{"formula": "ZnCuNiHf", "sg": "F-43m", "xc": "ML-DFT-r2SCAN", "optical dielectric constant (imaginary part, 633 nm)": 11}
{"formula": "Mg2ZrGe3", "sg": "P-3m1", "xc": "ML-DFT-r2SCAN", "optical dielectric constant (imaginary part, 633 nm)": 18}
{"formula": "Sr3Pt2Ge7", "sg": "Cmmm", "xc": "ML-DFT-r2SCAN", "optical dielectric constant (imaginary part, 633 nm)": 15}
{"formula": "Ga15Ti2Ca14As7", "sg": "P3m1", "xc": "ML-DFT-r2SCAN", "optical dielectric constant (imaginary part, 633 nm)": 18}
{"formula": "In9Tl2Au", "sg": "P6/mmm", "xc": "ML-DFT-r2SCAN", "optical dielectric constant (imaginary part, 633 nm)": 21}
{"formula": "Rh6TiZr4", "sg": "Cmmm", "xc": "ML-DFT-r2SCAN", "optical dielectric constant (imaginary part, 633 nm)": 17}
{"formula": "Mo3Ni2Ga3Ca2", "sg": "Pm-3m", "xc": "ML-DFT-r2SCAN", "optical dielectric constant (imaginary part, 633 nm)": 26}
{"formula": "SnNb2ZrB8", "sg": "P6/mmm", "xc": "ML-DFT-r2SCAN", "optical dielectric constant (imaginary part, 633 nm)": 20}
{"formula": "SnZn2Ir4Ti", "sg": "P4/mmm", "xc": "ML-DFT-r2SCAN", "optical dielectric constant (imaginary part, 633 nm)": 21}
{"formula": "Ir5AuSi2", "sg": "Cmcm", "xc": "ML-DFT-r2SCAN", "optical dielectric constant (imaginary part, 633 nm)": 24}
{"formula": "PtNiAgO4", "sg": "P-62c", "xc": "ML-r2SCAN+U", "optical dielectric constant (imaginary part, 633 nm)": 3}
{"formula": "La2YAg", "sg": "P4mm", "xc": "ML-DFT-r2SCAN", "optical dielectric constant (imaginary part, 633 nm)": 20}
{"formula": "Al5NiTc4", "sg": "P4/mmm", "xc": "ML-DFT-r2SCAN", "optical dielectric constant (imaginary part, 633 nm)": 11}
{"formula": "Cr3MnMg4Sr8C4", "sg": "Cmce", "xc": "ML-DFT-r2SCAN", "optical dielectric constant (imaginary part, 633 nm)": 9}
{"formula": "La3BCI3", "sg": "P21/m", "xc": "ML-DFT-r2SCAN", "optical dielectric constant (imaginary part, 633 nm)": 5}
{"formula": "ZnInRhTi", "sg": "F-43m", "xc": "ML-DFT-r2SCAN", "optical dielectric constant (imaginary part, 633 nm)": 21}
{"formula": "K7SrY7Si14Ir14", "sg": "P-6m2", "xc": "ML-DFT-r2SCAN", "optical dielectric constant (imaginary part, 633 nm)": 11}
{"formula": "AgPt8Sr3", "sg": "R3m", "xc": "ML-DFT-r2SCAN", "optical dielectric constant (imaginary part, 633 nm)": 20}
{"formula": "MoSrBa2O", "sg": "P4/mmm", "xc": "ML-r2SCAN+rVV10", "optical dielectric constant (imaginary part, 633 nm)": 11}
{"formula": "RuGaZr4", "sg": "P4/mcc", "xc": "ML-DFT-r2SCAN", "optical dielectric constant (imaginary part, 633 nm)": 21}
{"formula": "RhCa2", "sg": "Fm-3m", "xc": "ML-DFT-r2SCAN", "optical dielectric constant (imaginary part, 633 nm)": 15}
{"formula": "Sn4Tc2Ti3CaBa", "sg": "I-4", "xc": "ML-DFT-r2SCAN", "optical dielectric constant (imaginary part, 633 nm)": 18}
{"formula": "Rh3VLa2As4", "sg": "F-43m", "xc": "ML-DFT-r2SCAN", "optical dielectric constant (imaginary part, 633 nm)": 16}
{"formula": "RuAg2Zn5", "sg": "I4/mmm", "xc": "ML-DFT-r2SCAN", "optical dielectric constant (imaginary part, 633 nm)": 18}
{"formula": "NbTeSe4", "sg": "C2/c", "xc": "ML-DFT-r2SCAN", "optical dielectric constant (imaginary part, 633 nm)": 12}
{"formula": "Co6InZn6Ta5", "sg": "I-4m2", "xc": "ML-DFT-r2SCAN", "optical dielectric constant (imaginary part, 633 nm)": 27}
{"formula": "Pd7Ni7Y2", "sg": "Pmn21", "xc": "ML-DFT-r2SCAN", "optical dielectric constant (imaginary part, 633 nm)": 20}
{"formula": "NiV4Nb", "sg": "P2/m", "xc": "ML-DFT-r2SCAN", "optical dielectric constant (imaginary part, 633 nm)": 28}
{"formula": "AlGa2Pt4Zr", "sg": "R-3m", "xc": "ML-DFT-r2SCAN", "optical dielectric constant (imaginary part, 633 nm)": 17}
{"formula": "Cs2Ba2Ga4AgAu6", "sg": "P63/mmc", "xc": "ML-r2SCAN+rVV10", "optical dielectric constant (imaginary part, 633 nm)": 12}
{"formula": "Ir4Mg3Nb", "sg": "P4/mmm", "xc": "ML-DFT-r2SCAN", "optical dielectric constant (imaginary part, 633 nm)": 24}
{"formula": "Ta3CPt3", "sg": "R-3", "xc": "ML-r2SCAN+rVV10", "optical dielectric constant (imaginary part, 633 nm)": 23}